| compound | space group | functional | remark | result |
|---|---|---|---|---|
| ML HfSe2 on an IrTe2 electrode | - | ML-r²SCAN+rVV10 with HSE06 band edges | this method failed a lab check | Schottky barrier height for electrons 0.3 eV |
| a-S-Ge-Ga-Sb (33 at.% Ge, 21 at.% Ga and 6 at.% Sb, balance S) | - | an ML model of a learned potential | - | ρ_mass 4.0 g/cm3 |
| Ca6P3N | R-3, rhombohedral | ML-r²SCAN and r²SCAN+rVV10 | - | εs 11 |
| Sm3YN2 | P21212, orthorhombic | ML-r2SCAN | - | formation energy -1.2 eV atom⁻¹ |
| Zn0.875Mg0.125O–GaN heterointerface grown on Al0.0625Ga0.9375N(0001) | - | ML-HSE06 + spin-orbit coupling | this method failed a lab check | valence band offset of Mg0.125Zn0.875O with respect to GaN 0.0 eV |
| a-Se-Sb-Ge (29 at.% Sb and 19 at.% Ge, balance Se) | - | ML-r²SCAN+rVV10 | a learned potential made the glass | ΔE_form -0.1 eV atom⁻¹ |
| amorphous aluminum silicon lanthanum oxide (Si/(Al+Si+La) = 0.18, La/(Al+Si+La) = 0.1) | - | ML-HSE06 | a learned potential made the glass | estimated band gap Eg including band-tail states 5.4 eV |
| (210)-oriented W2RhC2 surface | Pnnm, orthorhombic | ML-r2SCAN | - | surface energy σ 2.7 J m⁻² |